Learned estimates of DFT results for known or invented materials (not simulated directly).

compound & symmetry & functional & vibrational free energy (1000 K) [meV/atom] \\
\hline
monoclinic thallium manganese sulfide TlMn₂S₃ & P2₁/m & ML-DFT-r2SCAN & -434 \\
monoclinic BiSSe₄ & C2/m & ML-r2SCAN+rVV10 & -474 \\
hexagonal Zr₅PtSn₃ intermetallic & P6₃/mcm & ML-DFT-r2SCAN & -443 \\
hexagonal MoBe₂ intermetallic & P6₃/mmc & ML-DFT-r2SCAN & -157 \\
triclinic manganese ytterbium tungsten oxide Mn₂YbWO₆ & P1 & ML-r2SCAN+U & -254 \\
monoclinic URbO₃Br & P2₁/m & ML-DFT-r2SCAN & -375 \\
rhombohedral Bi₄Al₂SrBa₂S₁₂ & R-3m & ML-r2SCAN+rVV10 & -409 \\
orthorhombic lanthanum lutetium oxide (LaLuO₃) & Pnma & ML-DFT-r2SCAN & -294 \\
wurtzite lithium chloride & - & ML-r2SCAN+rVV10 & -327 \\
titanite-type AlCaSiO₄F & - & ML-DFT-r2SCAN & -144 \\
tetragonal Zn₃BaP₂O & I4mm & ML-r2SCAN+rVV10 & -373 \\
monoclinic Zn₂SiO₇Te & P2₁ & ML-DFT-r2SCAN & -200 \\
cubic calcium bismuth oxide Ca₄Bi₆O₁₉ & I23 & ML-DFT-r2SCAN & -256 \\
orthorhombic cobalt tin phosphide CoSn₂P₃ & Imm2 & ML-DFT-r2SCAN & -331 \\
PtS2 & Fm-3m & ML-DFT-r2SCAN & -295 \\
monoclinic YZrSi₂MoO₁₀ & C2 & ML-r2SCAN+U & -169 \\